Surrogate-model predictions

crystal; functional; remark; work of separation W_sep [J m-2]
Pnma PtGe(001) on C2/m Ti8Se3(001); ML-r2SCAN+rVV10; -; 2.73
film of body-centered cubic Na (111) on α-Co2Si (001); ML-r2SCAN+rVV10; -; 1.46
film of cubic BaNbO3 (111) on tetragonal HfH2 (101); ML-r2SCAN+rVV10; -; 1.94
Fd-3m LaRu2(110) on P-6m2 WC(11-20); ML-r2SCAN+rVV10; -; 4.59
film of cubic CuCl (110) on α-CaF2 (110); ML-r2SCAN+rVV10; -; 0.45
film of hexagonal Tc (10-10) on tetragonal TiGa3 (101); ML-r2SCAN+rVV10; -; 3.9
film of hexagonal Cd (0001) on MgCu2-type YNi2 (100); ML-r2SCAN+rVV10; -; 2.17
Pnma Nb2C(100) on R-3m Ba3Nb2O8(0001); ML-r2SCAN+rVV10; this method failed a lab check: work of separation; 1.78
film of hexagonal YGa2 (0001) on rhombohedral Ca2PI (0001); ML-r2SCAN+rVV10; this method failed a lab check: work of separation; 0.87
film of cubic MgPd (100) on orthorhombic ZnCl2 (110); ML-r2SCAN+rVV10; this method failed a lab check: work of separation; 1.03
Pm-3n Nb3Te(110) on I4/mmm CsAuCl3(112); ML-r2SCAN+rVV10; this method failed a lab check: work of separation; 2.61
film of cubic Ge (111) on trigonal CaMg2Bi2 (0001); ML-r2SCAN+rVV10; -; 1.16
film of face-centered cubic Pd (100) on tetragonal HgCdTe2 (100) [zincblende (110)]; ML-r2SCAN+rVV10; this method failed a lab check: work of separation; 2
film of tetragonal Pt2Si (101) on orthorhombic Ir2Si (001); ML-r2SCAN+rVV10; -; 2.97
Fddd TiGe2(001) on P4/nmm Ta2Se(001); ML-r2SCAN+rVV10; -; 0.72
film of rhombohedral Ti8C5 (01-12) on body-centered cubic W (100); ML-r2SCAN+rVV10; -; 6.39
Mg (0001) on top of Sr-terminated SrHfO3 (101) (orthorhombic perovskite type); ML-r2SCAN+rVV10; this method failed a lab check: a work of adhesion's change between two substrates; 0.75
film of cubic Mo3Ga (100) on tetragonal NbPd3 (001); ML-r2SCAN+rVV10; -; 4.62
film of monoclinic Al2O3 (100) on orthorhombic GeS (100); ML-r2SCAN+rVV10; -; 0.4
I41md TaAs(001) on I4/mcm Cr5B3(112); ML-r2SCAN+rVV10; -; 5.05
film of trigonal Sc2C (01-11) on CsCl-type HoMg (110); ML-r2SCAN+rVV10; -; 2.05
film of TiSi2 (001) [Fddd] on pyrite-type PdAs2 (111); ML-r2SCAN+rVV10; -; 2.84
film of orthorhombic ScAlN2 (110) [wurtzite (10-10)] on cubic CsPbF3 (110); ML-r2SCAN+rVV10; -; 1.12
film of orthorhombic CuSe2 (010) on hexagonal Co (0001); ML-r2SCAN+rVV10; -; 2.32
film of cubic C (110) on orthorhombic InOF (101); ML-r2SCAN+rVV10; -; 1.94
film of body-centered cubic Mo (110) on tetragonal ZnSiAs2 (101); ML-r2SCAN+rVV10; this method failed a lab check: work of separation; 2.31
film of cubic LaCd (100) on tetragonal Cr5B3 (101); ML-r2SCAN+rVV10; -; 3.42
film of α-Ti3SiC2 (0001) on cubic CeO2 (111); ML-r2SCAN+rVV10; this method failed a lab check: work of separation; 3.79
film of cubic Ni3Ge (100) on tetragonal Y2BiO2 (001); ML-r2SCAN+rVV10; -; 3.27
Pm-3m RuAl(100) on Pmmn RuB2(110); ML-r2SCAN+rVV10; -; 5.23
P63/mmc TiSe(10-10) on P42/mnm TiO2(100); ML-r2SCAN+rVV10; this method failed a lab check: work of separation; 0.88
film of cubic YZn (110) on fcc Cu (110); ML-r2SCAN+rVV10; -; 3.29